Surrogate-model predictions for real and hypothetical materials (not first-principles results).

[ML-DFT-r2SCAN] orthorhombic MnZn2Cr3O6 (space group Cmme): estimated band gap = 0.77 eV
[ML-r2SCAN+rVV10] C9H16N2O6 (space group Cc): effective hole mass = 10.3 m₀